These calculated values have been blurred a little, so none is exact

Crystal, Case, Functional, Remark, Result
rhombohedral AlLaO3, pair made of nitrogen on the oxygen site and strontium on the lanthanum site, approximate hybrid DFT (HSE06), -, transition level ε(3+/2+) measured from the VBM 0.97 eV
wurtzite GaN, pair made of beryllium on the gallium site and calcium on the gallium site, approximate hybrid DFT (HSE06), -, transition level ε(1−/2−) measured from the VBM 1.12 eV
hexagonal La2O3, pair made of nitrogen on the oxygen site and a hydrogen interstitial defect, approximate hybrid DFT (HSE06), -, transition level ε(0/2−) measured from the VBM 4.14 eV
α-Al2O3, pair made of titanium on the aluminum site and zirconium on the aluminum site, approximate hybrid DFT (HSE06), -, transition level ε(1+/0) measured from the VBM 5.43 eV
α-quartz SiO2, pair made of sulfur on the oxygen site and a fluorine interstitial defect, approximate hybrid DFT (HSE06), S_O–F_i(+3) can rearrange into a lower defect; S_O–F_i(+3) may not be converged; the host may rearrange around S_O–F_i(+3), transition level ε(3+/1+) measured from the VBM -0.07 eV